ML-DFT-r2SCAN gives Y₈Cu₃Ge₂Pt₃ in Pmm2, #25 an imaginary dielectric function ε2 (interband only) at 1.25 eV of 28.

ML-DFT-r2SCAN gives Au₂IrGaAl₅Ca₂ in Imm2, #44 an imaginary dielectric function ε2 (interband only) at 1.25 eV of 24.

ML-DFT-r2SCAN gives Ga₂Ca₂Si in C2/m, #12 an imaginary dielectric function ε2 (interband only) at 1.25 eV of 17.

ML-DFT-r2SCAN gives Ni₅Ti₄C in P4/mmm, #123 an imaginary dielectric function ε2 (interband only) at 1.25 eV of 19.

ML-DFT-r2SCAN gives Ti3Zn in Pm-3n an imaginary dielectric function ε2 (interband only) at 1.25 eV of 46.

ML-DFT-r2SCAN gives InAu₆Bi₂ in C2/m, #12 an imaginary dielectric function ε2 (interband only) at 1.25 eV of 43.

ML-DFT-r2SCAN gives Pd₂Cu₂Co in P3̄m1, #164 an imaginary dielectric function ε2 (interband only) at 1.25 eV of 32.

ML-DFT-r2SCAN gives Mg2Ag5Ga in Pbam an imaginary dielectric function ε2 (interband only) at 1.25 eV of 18.

ML-DFT-r2SCAN predicts that InNiZr₂ in P4/mmm, #123 has an imaginary dielectric function ε2 (interband only) at 1.25 eV of 26.

ML-DFT-r2SCAN gives BeMnTi₇ScN₆ in Cm, #8 an imaginary dielectric function ε2 (interband only) at 1.25 eV of 27.

ML-DFT-r2SCAN predicts that Rh₄Pd₅InMg₇Ca₂ in P4/mmm, #123 has an imaginary dielectric function ε2 (interband only) at 1.25 eV of 26.

ML-DFT-r2SCAN predicts that ScZr2Mn9 in P4/mmm has an imaginary dielectric function ε2 (interband only) at 1.25 eV of 28.

ML-DFT-r2SCAN gives Si₅Ge₂Pt₂C₄ in P3̄m1, #164 an imaginary dielectric function ε2 (interband only) at 1.25 eV of 11.

ML-DFT-r2SCAN predicts that BiIrY in Pnma, #62 has an imaginary dielectric function ε2 (interband only) at 1.25 eV of 18.

ML-DFT-r2SCAN gives Ni₆Cu₃CoIn₆ in Cmmm, #65 an imaginary dielectric function ε2 (interband only) at 1.25 eV of 26.

ML-DFT-r2SCAN predicts that Ga₃Pd₅La₂ in P4̄m2, #115 has an imaginary dielectric function ε2 (interband only) at 1.25 eV of 28.

ML-DFT-r2SCAN gives Zr2TaPd in P4/mmm an imaginary dielectric function ε2 (interband only) at 1.25 eV of 39.

ML-DFT-r2SCAN predicts that In₆PtIrBa₂ in Immm, #71 has an imaginary dielectric function ε2 (interband only) at 1.25 eV of 28.

ML-DFT-r2SCAN predicts that Zr6OSe in R-3m has an imaginary dielectric function ε2 (interband only) at 1.25 eV of 29.

ML-r²SCAN+rVV10 gives Y₂₄BTe₁₂C₃Se₈ in Cm, #8 an imaginary dielectric function ε2 (interband only) at 1.25 eV of 11.

ML-DFT-r2SCAN predicts that NiAu₃Hf₂ in R3̄m, #166 has an imaginary dielectric function ε2 (interband only) at 1.25 eV of 26.

ML-DFT-r2SCAN predicts that YZnSi in I41md has an imaginary dielectric function ε2 (interband only) at 1.25 eV of 13.

ML-DFT-r2SCAN gives AlRuTi in Ima2, #46 an imaginary dielectric function ε2 (interband only) at 1.25 eV of 29.

ML-DFT-r2SCAN predicts that LaRh4In6 in I-42m has an imaginary dielectric function ε2 (interband only) at 1.25 eV of 27.

ML-DFT-r2SCAN predicts that In₄CuPtLa₂ in Amm2, #38 has an imaginary dielectric function ε2 (interband only) at 1.25 eV of 33.

ML-DFT-r2SCAN gives ordered Hf₀.₇₅Ti₀.₂₅Au in Pm, #6 an imaginary dielectric function ε2 (interband only) at 1.25 eV of 28.

ML-DFT-r2SCAN predicts that WIr₂Mo₂Ta in P6̄m2, #187 has an imaginary dielectric function ε2 (interband only) at 1.25 eV of 33.

ML-DFT-r2SCAN predicts that Bi₂ZnSc₆ in P6̄2m, #189 has an imaginary dielectric function ε2 (interband only) at 1.25 eV of 20.

ML-DFT-r2SCAN gives Si3RhAl2N in Fd-3m an imaginary dielectric function ε2 (interband only) at 1.25 eV of 21.

ML-DFT-r2SCAN predicts that AuIr₃TiSr₅Se in R3m, #160 has an imaginary dielectric function ε2 (interband only) at 1.25 eV of 12.

ML-DFT-r2SCAN gives Ir₃WLa₂Ge₄ in P4̄m2, #115 an imaginary dielectric function ε2 (interband only) at 1.25 eV of 26.

ML-DFT-r2SCAN predicts that ZnIrRhMg in F4̄3m, #216 has an imaginary dielectric function ε2 (interband only) at 1.25 eV of 9.